Surrogate-model predictions

The La_Hf-V_Hf pair in polar orthorhombic HfO2 was studied in ML-HSE06, where its binding energy evaluated at the conduction band's bottom equals -0.13 eV.
I on N moving with a neighbouring V_N [-1] in BN (zinc-blende) was studied in estimated r2SCAN, where its migration barrier equals 7.49 eV.
Within ML-HSE06, a vacancy left by a missing W atom adjacent to Si substituting for W in 2H-WSe2 is found to have a binding energy (positive if they attract) (Si_W(-1) + v_W(-1) → Si_W–v_W(-2)) of 0.6 eV.
Within estimated HSE06, the nearest-neighbour configuration of an interstitial N atom and the Nb-on-C substitution in 4H-SiC (P63mc) is found to have a binding energy, neutral complex from neutral partners of 2.04 eV.